Surrogate-model predictions

ML-predicted HSE06 gives the first-neighbour pair formed by the Cu_i defect and Cu at a site normally held by Hf in HfZrO4 (space group Pc) (an ordered alloy) a binding energy for E_F pinned at mid-gap of 1.6 eV. estimated HSE06 gives a complex of substitutional W on the Ga site and the P-on-In substitution at nearest-neighbour separation in InGaZnO4 (space group P2/m) (an ordered alloy) a binding energy of the +2 complex of 0.23 eV. ML-HSE06 predicts that a single Pt atom replacing Si directly beside the Li-on-Si substitution in diamond cubic Si (space group Fd-3m) has a binding energy of the pair in charge state -1 of 2.15 eV. estimated HSE06 predicts that the B_C-Li_i pair in C (space group Fd-3m) has a complex binding energy for total charge 0 of 1.53 eV.